A fitted model's guesses for known or invented materials (not first-principles results)

With ML-r2SCAN meta-GGA, we obtain for amorphous ZrO<sub>2</sub> with a Zr<sub>3</sub>Co metal gate (remark: a learned potential made the glass) an unrelaxed work of separation of 3.9 J/m2.
With an ML model of a dielectric-dependent hybrid + SOC, we obtain for the interface of KTa<sub>0.5</sub>Sb<sub>0.5</sub>O<sub>3</sub> with KTaO<sub>3</sub>, (001) orientation, at the in-plane lattice constant of SrTiO<sub>3</sub> (remark: this method failed a lab check) a band offset CBM(second layer) − CBM(first layer) of -1.3 eV.
With an ML model of the study of adsorption in HSE06 (starting from r2SCAN's structures), we obtain for Mg<sub>6</sub>Pd (010) in P-1, #2 a Cl adsorption energy (HSE06) of -2.1 eV.
With ML-r2SCAN+U, we obtain for SrCa2Mn3Ge6O21 in P21/m a hole effective mass of 8 m0.